Surrogate-model predictions for possibly hypothetical materials

Compound	Space group	System	Method	Change in total magnetic moment [μ_B]
orthorhombic Ca2LaPd	No. 63	neutral point defect Vac_La, at the La-rich extreme	ML-r2SCAN	-0.01
orthorhombic Mn3ZnB4	No. 47	neutral point defect Vac_Mn, at the Mn-rich extreme	ML-r2SCAN	3.29
orthorhombic NbB	No. 63	neutral point defect Vac_B, at the B-rich extreme	ML-r2SCAN	0.00
orthorhombic Cu2Lu2O5	No. 33	neutral point defect Vac_Lu, at the Lu-rich extreme	ML-r2SCAN	1.11